Estimates from a network trained on simulations for possibly hypothetical materials (not first-principles results):

- SnFeMoO$_{6}$ (Pc): ML-r²SCAN Weiss constant θ -225 K